P2O5 in P4/n; ML-r2SCAN meta-GGA; static dielectric constant 6.37
Ca14Sn2BiAs3 in C2/m; ML-r2SCAN meta-GGA; estimated band gap 0.00 eV
(410) HfTi2Te surface in Pnma; ML-r2SCAN meta-GGA; surface energy 1.35 J/m2
HgGeBr2 in R-3m; ML-r2SCAN+rVV10; electron effective mass 0.31 m_e
Sr3ScZn4 in P4/mmm; ML-r2SCAN meta-GGA; shear modulus 23.3 GPa
KTaO3/KSb0.25Ta0.75O3 heterojunction on a (001) BaTiO3 substrate; an ML model of a dielectric-dependent hybrid + spin-orbit coupling (remark: this method failed a lab check); electron barrier from the first layer into the second 0.16 eV
a-SiO2/(Ra,Ta)O_x/a-HfO2 (Ra:Ta = 75:25 in the interlayer); ML-r2SCAN meta-GGA (remark: a learned potential made the glass; this method failed a lab check; the HfO2 is largely crystalline); threshold shift -0.950 V
MgSeO4 in Cmcm; ML-HSE06 hybrid DFT; electronic permittivity 2.76
HfO2/ScTi interface; ML-r2SCAN meta-GGA (remark: a learned potential made the glass; this method failed a lab check); effective work function 3.38 eV
amorphous SiO2/HfO2 with an oxide layer of 75% Sr and 25% In; ML-r2SCAN meta-GGA (remark: a learned potential made the glass; this method failed a lab check; the HfO2 is largely crystalline); threshold shift -0.985 V
Fe3PdPt2 in Imma; ML-r2SCAN meta-GGA; estimated band gap 0.00 eV
amorphous Ge44As6Te31Se19; ML-r2SCAN meta-GGA (remark: a learned potential made the glass); static dielectric constant 24.1